Surrogate-model predictions

ML-predicted DFT-HSE06 gives a defect pair of a lutetium-on-hafnium substitution and a titanium-on-hafnium substitution (Lu_{Hf}–Ti_{Hf}) in polar orthorhombic HfO₂ [#29] (remark: shallow levels aren't counted) a transition level above valence band (-2/-3) of 5.37 eV.

ML-predicted DFT-r2SCAN gives ruthenium hopping between interstitial positions in 4H-SiC [#186] (q = +1) a migration barrier of 2.19 eV.

ML-DFT-HSE06 predicts that a defect pair of an oxygen-on-nitrogen substitution and an interstitial nickel atom (O_{N}–Niᵢ) in wurtzite AlN (remark: shallow levels aren't counted) has a transition level above valence band (0/-1) of 5.04 eV.

estimated DFT-HSE06 predicts that a defect pair of a nitrogen-on-oxygen substitution and a sodium-on-zirconium substitution (N_{O}–Na_{Zr}) in monoclinic ZrO₂ [#14] (remark: shallow levels aren't counted) has a transition level above valence band (-2/-4) of 2.83 eV.